In place of calculations or measurements, all entries below give a machine-learned model's estimate of what the named method would yield. Some random noise has been added.

Using ML-estimated r2SCAN+rVV10, we find that the relaxed interfacial work of separation for Ag(001) on PdCoO2(01-12) (delafossite structure) with an amount of B equivalent to 0.80 ML where the two meet (remark: this method has passed no lab check, and failed one on pairs that react) is about 0.8 J/m².
The ML-estimated r2SCAN prediction for the work of adhesion (energy per area to part the interface into relaxed surfaces, leaving the impurity where the energy is lower) of Pt(001)/BiOCl(001) (matlockite structure) with Mg at 13.2 atoms per nm² between film and substrate (remark: not checked against measurements) is 0.3 J/m2.
Method: ML-estimated HSE06; property: pair dissociation energy (energy needed to split the neutral pair into isolated neutral defects); structure: substitutional N on the Ge site and the B-on-Ge substitution in adjacent positions in the Ge (Fd-3m) lattice; value: 0.6 eV.
Here the relaxed separation work (lower of the values for leaving the impurity on the film or on the substrate) for the Re(0001)/β-silicon nitride-type Si3N4(0001) interface with H at a coverage of 3/4 ML (remark: this method failed its lab check) is given by ML-estimated r2SCAN+rVV10 as about 1.84 J/m2.
For the Cr_i defect and substitutional Bi on the Mg site side by side in MgO (remark: all defects neutral), the ML-estimated HSE06 pair binding energy is 2.22 eV.
This section concerns substitutional B on the Ge site directly beside Ag on the Si sublattice in SiGe, ordered as zinc blende (the real alloy is random), whose neutral-pair binding energy (positive when the pair is more stable than its separate neutral parts) in ML-estimated HSE06 is about 0.12 eV.
Within ML-estimated HSE06, the pair binding energy (energy of the isolated neutral defects minus that of the neutral pair) for the nearest-neighbour pair of the C interstitial and a single F atom replacing O in HfZrO4 comes to 2.4 eV.
With exchange and correlation described by ML-estimated HSE06, the binding energy of the added interstitial for the vanadium interstitial held at a vacancy with two Zn on neighbouring lattice sites in germanium (remark: all defects neutral) is 2.30 eV.
In the case of MoSi2(001) (molybdenum disilicide structure) coated with Ta(110), with O at 0.17 monolayer coverage at the boundary (remark: this method has passed no lab check, and failed one on pairs that react), the separation energy per unit area (after relaxation, impurity kept on the side that minimizes the energy) from ML-estimated r2SCAN+rVV10 is 3.4 J/m².
Checked the ML-estimated r2SCAN segregation energy for Ga on a host lattice site at the boundary between Si(110) and a film of LaGe (remark: an idealized interface) and got about -1.3 eV.
Checked the ML-estimated r2SCAN segregation energy for an extra C atom between lattice sites at the plane of contact between Ru2Si and Ge(111) (remark: an idealized interface) and got about -2.0 eV.
When B on the Ge sublattice immediately neighbouring Fe occupying one Ge site in SiGe, ordered as zinc blende (the real alloy is random) is treated with ML-estimated HSE06, the neutral-pair binding energy (positive when the pair is more stable than its separate neutral parts) is 0.5 eV.
We consider the As4V cluster in germanium after capturing an extra Hf atom between lattice sites, for which the ML-estimated HSE06 trapping energy (energy released when the neutral cluster binds one more neutral interstitial) is about 2.3 eV.
[ML-estimated HSE06] The interstitial binding energy (relative to the existing neutral cluster and a distant neutral interstitial, positive if bound) for the complex formed when interstitial Na joins a vacant site bordered by three Sn in substitutional positions in germanium is 1.0 eV.
The ML-estimated HSE06 functional places the interstitial-to-cluster binding energy for an extra S atom between lattice sites added to a complex of one vacancy and four Sb on adjoining lattice sites in Si (Fd-3m) (remark: all defects neutral) at 0.3 eV.
Within ML-estimated HSE06, the defect binding energy (pair and separate parts all uncharged, positive means bound) for SiGe with a single Li atom replacing Si sitting right next to Sb on the Si sublattice comes to 1.2 eV.
Evaluating the dopant segregation energy (best interface site relative to the semiconductor interior, negative if the interface is preferred) for an extra Cr atom between lattice sites at the interface that Ge(001) forms with TiSi2 (remark: an idealized interface) with ML-estimated r2SCAN gives -3.4 eV.
ML-estimated HSE06 binding energy (cost of moving the two defects far apart, all species neutral) for the first-neighbour pair formed by P occupying one N site and Zr substituting for Al in wurtzite AlN: 0.7 eV.
